Rough figures, taken from calculations and perturbed at random

We ran approximate HSE06 on a vacancy of Hf next to interstitial H in ferroelectric orthorhombic HfO2 (remark: the host may rearrange around v_Hf–H_i(+2); a lower state of v_Hf–H_i(+2) may be missing; v_Hf(0) can rearrange into a lower defect; the host may rearrange around v_Hf(0); v_Hf can rearrange into a lower defect) and found that its binding energy (positive if they attract) (Fermi level at the host's own trapped hole's level) is 1.75 eV.

When the first-neighbour pair formed by interstitial Be and P at a site normally held by N in wurtzite GaN is calculated with approximate HSE06, the pair binding energy (P_N(0) + Be_i(+2) → P_N–Be_i(+2)) is 0.27 eV.

When C on N's site next to C on N's site in wurtzite AlN is calculated with approximate HSE06 (remark: C_N–C_N(+4) may not be converged; C_N(+5) may not be converged), the equilibrium binding energy at the valence band's top is 2.48 eV.

We ran approximate HSE06 on P at a site normally held by S with the Mo monovacancy as its nearest neighbour in molybdenite (MoS2) in P63/mmc (remark: P_S–v_Mo(0) can rearrange into a lower defect; P_S–v_Mo can rearrange into a lower defect) and found that its binding energy of the neutral pair is 1.56 eV.